None of the values below was calculated or measured; each is a machine-learned estimate of what the named method would yield. Some random noise has been added.

The ML-HSE06 hybrid DFT data give the binding energy (positive if they attract) (between neutral defects) for the zinc–bromine complex (Zn_Ge–Br_Ge) in Ge as 1.9 eV.
Our ML-HSE06 hybrid DFT estimate of the E_bind (neutral pair from neutral constituents, positive if bound) for the Bᵢ–Tiᵢ center in alpha-Al₂O₃ is about 2.4 eV.
For a system consisting of the Zr(0001)/bixbyite-structured Sc<sub>2</sub>O<sub>3</sub>(110) stack with Si at 3/4 monolayer coverage between the layers (remark: not checked against measurements), the ML-r2SCAN meta-GGA relaxed work of separation (cost per unit area of detaching the film, with the impurity on the more favourable face) is 1.3 J m⁻².
In this work, the segregation energy (dopant energy at the best interface site minus that inside the semiconductor) for Re (hcp) on Si(100) with Cl at an interstitial site at the interface (remark: an idealized interface) at the ML-r2SCAN meta-GGA level is -3.1 eV.
Turning to an overlayer of Pt(001) on Pd-terminated delafossite-structured PdCoO<sub>2</sub>(0001) with an amount of N equivalent to 0.27 ML at the buried interface (remark: this method has passed no lab check, and failed one on pairs that react), the ML-r2SCAN+rVV10 impurity-modified work of separation amounts to 3.7 J m⁻².
Within the ML-r2SCAN meta-GGA approximation, the dopant segregation energy (positive if the dopant prefers the semiconductor interior to every interface site) for the Si-on-Ge substitution in the interfacial region of a-Al<sub>0.8</sub>Y<sub>0.2</sub>O<sub>1.5</sub>/Ge(100) (remark: an idealized interface; a learned potential made the glass) takes the value -1.63 eV.
Evaluating the work of adhesion (energy per area to part the interface into relaxed surfaces, leaving the impurity where the energy is lower) for the Sn(100)/niobium monoxide-structured NbO(110) stack with 14.0 atoms of H per square nanometre between the layers (remark: not checked against measurements) with ML-r2SCAN meta-GGA gives 0.50 J m⁻².
Turning to a vacant tellurium site neighboring a platinum dopant on a cadmium site in cubic cadmium(II) telluride, the ML-HSE06 hybrid DFT pairing energy (positive = bound) for neutral defects amounts to 1.2 eV.
In ML-r2SCAN meta-GGA, the dopant segregation energy (positive if the dopant prefers the semiconductor interior to every interface site) associated with the Be-on-Si substitution at an interface site in the K/SiGe(110) stack (remark: an idealized interface) is about -0.91 eV.
With ML-r2SCAN meta-GGA, the interfacial segregation energy (energy at the preferred interface site, taking the semiconductor interior as zero) for Cr at an interstitial site located at the Si(100)/Cr (bcc) boundary (remark: an idealized interface) is -2.02 eV.
The ML-r2SCAN meta-GGA relaxed adhesion energy (work per area to split the interface, minimized over which surface keeps the impurity) for an overlayer of Ta(110) on rock salt-structured TiN(110) with an amount of B equivalent to 1 ML at the buried interface (remark: not checked against measurements) is 3.45 J m⁻².
The ML-HSE06 hybrid DFT result for the complex binding energy for neutral pair from neutral constituents (energy cost of separating the pair) of the Cd_Al-Li_Al complex in corundum (Al2O3) is -0.45 eV.
For a system consisting of an Au–Au defect pair (Au_i–Au_i) in hexagonal BN, the ML-HSE06 hybrid DFT binding energy (positive if they attract) (between neutral defects) is 1.1 eV.
Q: What is the ML-r2SCAN+rVV10 relaxed work of separation (cost per unit area of detaching the film, with the impurity on the more favourable face) for Ni(111) in contact with matlockite-structured LaOBr(001) across an interface containing 5.8 Cl atoms per square nanometre (remark: this method failed a lab check: a work of adhesion's change between two substrates)? A: 0.3 J m⁻².
If ML-HSE06 hybrid DFT is used for the Li–Pt complex (Liᵢ–Pt_C) in carbon (Fd3̄m), the resulting pairing energy (neutral pair from neutral constituents, energy released on pairing) is 3.27 eV.
The short answer is that the ML-HSE06 hybrid DFT E$_{bind}$ for neutral defects (isolated defects minus complex) for a pair made of a N-site vacancy and a Mg atom occupying a B lattice site in h-BN is about 5.4 eV.
At the ML-r2SCAN+rVV10 level, the relaxed interfacial work of separation for Sn(100) deposited over F at a coverage of 1/3 ML on B-terminated aluminium diboride-structured HfB<sub>2</sub>(0001) (remark: this method has passed no lab check, and failed one on pairs that react) is about 2.11 J m⁻².
